# Properties predicted by machine learning (not first-principles results)

| Crystal | Theory | Remark | Estimated Tauc-plot optical bandgap [eV] |
|---|---|---|---|
| non-crystalline Si-Hf-O (cation ratio Si:Hf = 81:19) | ML-r2SCAN with HSE06's shift | a learned potential made the glass; this method failed a lab check | 6.4 |